# Values estimated by a neural network for known or invented materials (not calculations)

With ML-r2SCAN meta-GGA, we obtain for CuVHfSe<sub>2</sub>S<sub>2</sub> (Imma) a shear modulus of 37.6 GPa.

With ML-r2SCAN+U, we obtain for K5Fe3As2O14 (Pmc21) a shear modulus of 26.8 GPa.

With ML-r2SCAN+rVV10, we obtain for Rb<sub>4</sub>Ge<sub>4</sub>IBr<sub>7</sub>Cl<sub>4</sub> (P2<sub>1</sub>) a shear modulus of 7.4 GPa.

Calculations on LiInI3 (P21/m) with ML-r2SCAN+rVV10 yield a shear modulus of 7.3 GPa.

Calculations on ZrHfNi<sub>2</sub>S<sub>6</sub> (R-3m) with ML-r2SCAN+rVV10 yield a shear modulus of 32.0 GPa.

With ML-r2SCAN meta-GGA, we obtain for Pd6Te2Se (P-62m) a shear modulus of 18.6 GPa.

With ML-r2SCAN meta-GGA, we obtain for SnAc<sub>2</sub>Se (Cmcm) a shear modulus of 29.1 GPa.

With ML-r2SCAN meta-GGA, we obtain for CuPtNb (P-6m2) a shear modulus of 80 GPa.

Calculations on CoInAl2O6 (Cm) with ML-r2SCAN meta-GGA yield a shear modulus of 83 GPa.

With ML-r2SCAN meta-GGA, we obtain for Ga<sub>3</sub>Rh (Pm-3m) a shear modulus of 28.1 GPa.

With ML-r2SCAN meta-GGA, we obtain for Au<sub>3</sub>ReScGd (R3m) a shear modulus of 44.2 GPa.

Calculations on Li2BaSn6Cu6O20 (R-3) with ML-r2SCAN+U yield a shear modulus of 63 GPa.